crystal & symmetry & functional & result \\
\hline
orthorhombic CoRu5 & Cmmm, #65 & ML-r²SCAN & plasma frequency 4.86 eV \\
WFeAg6 & P-6m2 & ML-r²SCAN & plasma frequency 3.78 eV \\
hexagonal La4N12TiV3Zr12 & P63/mmc, #194 & ML-r²SCAN & plasma frequency 2.19 eV \\
orthorhombic Ca5GeN6W & Immm, #71 & ML-r²SCAN & plasma energy in r2SCAN 1.77 eV \\
cubic CuPdSnY & F-43m, #216 & ML-r²SCAN & plasma frequency 4.29 eV \\
tetragonal Au5Ga2Zn & I4/mcm, #140 & ML-r²SCAN & plasma frequency 6.18 eV \\
tetragonal Cr2GaV6Zr & P-4m2, #115 & ML-r²SCAN & plasma frequency 2.18 eV \\
TiMn5Co6 & Immm & ML-r²SCAN & plasma frequency 2.87 eV \\
orthorhombic Ag5Ca2FePd6Sb6 & C222, #21 & ML-r²SCAN & plasma frequency 2.97 eV \\
tetragonal Pd2YZn4 & P42/mnm, #136 & ML-r²SCAN, from the Fermi surface & mean plasma frequency 5.24 eV \\
Ba6RhTe2 & P-62m & ML-r²SCAN+rVV10 & plasma frequency 1.31 eV \\
Ti2CoGe2 & C2/m & ML-r²SCAN & plasma frequency 1.94 eV \\
orthorhombic Ca3Ga3Ge2In & Pmm2, #25 & ML-r²SCAN & plasma frequency 3.69 eV \\
tetragonal P2Pd2Sr & P4/nmm, #129 & ML-r²SCAN & plasma frequency 4.26 eV \\
Ba6NiPt & P-31c & ML-r²SCAN & plasma frequency 1.62 eV \\
Y6VAgB6Au7 & R3m & ML-r²SCAN & plasma frequency 2.51 eV \\
Ca3Nb4Ni20As8 & Fm-3m & ML-r²SCAN & plasma frequency 1.76 eV \\
tetragonal Hf8La2NO8Sc4 & I4/m, #87 & ML-r²SCAN & plasma frequency 2.63 eV \\
tetragonal La5N8Sr5 & P4/mmm, #123 & ML-r²SCAN, from the Fermi surface & mean plasma frequency 1.42 eV \\
tetragonal Mn2Pd9V & P4/mmm, #123 & ML-r²SCAN & plasma frequency 3.72 eV \\
monoclinic CuPt5Zr6 & P2/m, #10 & ML-r²SCAN & plasma frequency 3.90 eV \\
tetragonal Cu4Sc5Zr & P4mm, #99 & ML-r²SCAN & plasma frequency 3.50 eV \\
rhombohedral Au7Ga7KTi7WZr & R-3, #148 & ML-r²SCAN & plasma frequency 1.84 eV \\
orthorhombic GaIrRuSc & Pmmm, #47 & ML-r²SCAN, from the Fermi surface & mean plasma frequency 5.37 eV \\
Cs7InAs2 & Immm & ML-r²SCAN, from the Fermi surface & mean plasma frequency 1.15 eV \\
CuSnHf2 & P4/mmm & ML-r²SCAN & plasma frequency 4.52 eV \\
orthorhombic AgPt2Y3 & Cmmm, #65 & ML-r²SCAN & plasma frequency 5.41 eV \\
Hf3Co2Li & C2 & ML-r²SCAN & plasma frequency 1.94 eV \\
orthorhombic Co23Fe3Mo3Nb3 & Pmma, #51 & ML-r²SCAN, from the Fermi surface & mean plasma frequency 2.45 eV \\
CoPtPd & Pmmn & ML-r²SCAN & plasma frequency 5.67 eV \\
orthorhombic Ni3Pd5 & Amm2, #38 & ML-r²SCAN & plasma frequency 5.30 eV \\
orthorhombic Be2Ge3Zn & Fmmm, #69 & ML-r²SCAN & plasma frequency 6.70 eV \\